A fitted model's guesses

crystal	symmetry	method	remark	result
Pm-3m BaSnO3(110) on F-43m AlAs(110)	-	ML-r²SCAN+rVV10 with HSE06 band edges	-	valence band offset of the film with respect to the substrate -2.8 eV
Na$_3$LiGe$_4$P$_4$S$_{20}$	P1, #1	ML-r²SCAN	-	m$_h$ 5 mₑ
melt-quenched amorphous Zr$_{17}$Si$_{13.7}$Y$_{6.3}$O$_{47.2}$N$_{15.7}$	-	ML-r²SCAN+rVV10	a learned potential made the glass	per-atom formation energy -2.9 eV/atom
VIn$_3$AsOsO$_{12}$	Pmc2$_1$, #26	ML-r²SCAN	-	formation enthalpy -1.7 eV/atom